# Output of a DFT surrogate for possibly hypothetical materials (not calculations)

crystal  space group  system  method  remark  transition level above valence band (+1/0) [eV]
AlSiP  #156  N replacing P  ML-DFT-HSE06  further charges may be stable  0.01
Rb<sub>3</sub>InV<sub>2</sub>O<sub>8</sub>  #164  F replacing O  ML-r2SCAN with HSE06 band edges  further charges may be stable  3.27
Ag<sub>2</sub>Ga<sub>2</sub>SeS<sub>3</sub>  #5  F replacing S  ML-DFT-HSE06  further charges may be stable  1.78
In<sub>2</sub>AsP  #160  Sn replacing In  ML-r2SCAN+rVV10 with HSE06 band edges  further charges may be stable  0.83
Zn6MgZr(BO3)6  R-3  B vacancy  ML-r2SCAN with HSE06 band edges  further charges may be stable  1.83
SrSb<sub>2</sub>F<sub>12</sub>  #2  O replacing F  ML-r2SCAN+rVV10 with HSE06 band edges  further charges may be stable  1.61
scandium oxide  #206  Mn replacing Sc  ML-r2SCAN with HSE06 band edges  further charges may be stable  2.32
NaCuAl<sub>2</sub>Te<sub>4</sub>  #121  Dy replacing Na  ML-DFT-HSE06  further charges may be stable; 4f levels left out  1.42
Ba<sub>3</sub>Ca<sub>4</sub>O<sub>7</sub>  #71  Er replacing Ba  ML-DD-RSH-CAM  further charges may be stable; 4f levels left out  5.09
Mo2Se3O  P3m1  interstitial Se  ML-r2SCAN+rVV10 with HSE06 band edges  further charges may be stable  0.30
Y<sub>3</sub>GaS<sub>6</sub>  #36  vanadium replacing Ga  ML-r2SCAN with HSE06 band edges  further charges may be stable  1.08
LiBSe<sub>2</sub>  #122  interstitial Se  ML-DD-RSH-CAM  further charges may be stable  0.67
Ca5Ga2Sb6  Pbam  Te on Sb's site  ML-DFT-HSE06  further charges may be stable  0.38
yttrium orthovanadate  #88  Cl replacing O  ML-DFT-HSE06  further charges may be stable  2.55
La2MoO5  Pnma  F on O's site  ML-r2SCAN with HSE06 band edges  further charges may be stable  1.53
SnGeTe2  R3m  As on Ge's site  ML-DFT-HSE06  further charges may be stable  0.12